Estimates, from a fitted model

ML-estimated bulk modulus B [GPa]
Cs12MnAl2Pb3O13, 29.6
Co2GeC, 194
As2Pd3S8, 18.3
As2IrO7, 81
Ti3Si0.16Ge0.84C2, 184
Ti6Mo2Br, 129
CePd5Sn, 130
Pbam Al4Bi2N9, 110